Rough figures, taken from calculations and perturbed at random.

As for P21/m TaSe3(001) on Pca21 HfO2(110) (remark: this method failed a lab check: a barrier's change between two metals on one substrate), the hole barrier height with approximate r2SCAN+rVV10 with HSE06 band edges comes out at 1.48 eV.
The value we adopt for the approximate r2SCAN with HSE06 band edges hole barrier height of a Nb₃Pb/c-BN (001) Schottky contact (remark: this method failed its lab check) is 2.18 eV.
For SiGe₃ covered by a-La₀.₇Y₀.₃O₁.₂₉N₀.₁₄ (remark: a learned potential made the glass; this method failed its lab check), we find the approximate r2SCAN with hybrid band edges valence band discontinuity (barrier for holes from SiGe₃ into La₀.₇Y₀.₃O₁.₂₉N₀.₁₄) to be 1.1 eV.
The approximate r2SCAN+rVV10 with HSE06 band edges functional places the hole barrier height for Hg₂GeSe₄ (001) with a Nb₂C (011) overlayer (remark: this method failed a lab check: a barrier's change between two metals on one substrate) at 0.92 eV.
The approximate r2SCAN with HSE06 band edges data give the hole barrier height for a LuB₂/β-Ga₂O₃ (2̄01) Schottky contact (remark: this method failed its lab check) as 4.93 eV.
Applied to PbS (100) with a CoPt (001) overlayer (remark: this method failed a lab check: a barrier's change between two metals on one substrate), approximate r2SCAN+rVV10 with HSE06 band edges gives the hole barrier height as 0.5 eV.
